Al₀.₂₅In₀.₇₅As/In₀.₀₆₂₅Al₀.₆₂₅Ga₀.₃₁₂₅As interface on GaAs(001); ML-HSE06 + spin-orbit coupling (remark: this method failed a lab check); hole barrier from the first layer into the second 0.4 eV
Si₀.₄₆₈₇₅Ge₀.₄₃₇₅Sn₀.₀₉₃₇₅/AlSb₀.₆₂₅As₀.₃₇₅ interface on InP(001); ML-HSE06 + spin-orbit coupling (remark: this method failed a lab check); hole barrier from the first layer into the second 0.3 eV
Al₀.₅In₀.₅As/InP interface on Ge(110); ML-HSE06 + spin-orbit coupling (remark: this method failed a lab check); hole barrier from the first layer into the second 0.2 eV
Zn₀.₈₇₅Hg₀.₁₂₅Se/MgSe interface on ZnSe₀.₇₅Te₀.₂₅(110); ML-HSE06 + spin-orbit coupling (remark: this method failed a lab check); hole barrier from the first layer into the second 0.9 eV
Hg0.3125Mg0.6875S0.0625Se0.9375/In0.5Al0.5As on In0.75Al0.25As(001); ML-HSE06 + spin-orbit coupling (remark: this method failed a lab check); hole barrier from the first layer into the second -0.9 eV
In₀.₅₆₂₅Ga₀.₄₃₇₅As₀.₂₅P₀.₇₅/In₀.₅Al₀.₅As₀.₆₂₅Sb₀.₃₇₅ interface on InP(001); ML-HSE06 + spin-orbit coupling (remark: this method failed a lab check); hole barrier from the first layer into the second -0.5 eV
Al₀.₈₇₅In₀.₁₂₅As/AlSb₀.₆₂₅As₀.₃₇₅ interface on GaAs(001); ML-HSE06 + spin-orbit coupling (remark: this method failed a lab check); hole barrier from the first layer into the second -0.9 eV
GaAs0.0625Sb0.9375/In0.375Al0.375Ga0.25As on InAs(110); ML-HSE06 + spin-orbit coupling (remark: this method failed a lab check); hole barrier from the first layer into the second 0.6 eV
Al₀.₆₈₇₅In₀.₃₁₂₅N/GaN interface on AlN(0001); ML-HSE06 + spin-orbit coupling (remark: this method failed a lab check); hole barrier from the first layer into the second 0.0 eV
Hg0.625Cd0.375Te/Hg0.625Mg0.375Te on CdTe(001); ML-HSE06 + spin-orbit coupling (remark: this method failed a lab check); hole barrier from the first layer into the second 0.2 eV
Ge₀.₄₆₈₇₅Si₀.₅₃₁₂₅/Si₀.₁₅₆₂₅Ge₀.₇₈₁₂₅Sn₀.₀₆₂₅ interface on Si₀.₂₅Ge₀.₇₅(001); ML-HSE06 + spin-orbit coupling (remark: this method failed a lab check); hole barrier from the first layer into the second -0.4 eV
Sn₀.₀₆₂₅Si₀.₉₃₇₅/GaAs interface on Si₀.₄₃₇₅Sn₀.₅₆₂₅(001); ML-HSE06 + spin-orbit coupling (remark: this method failed a lab check); hole barrier from the first layer into the second 0.0 eV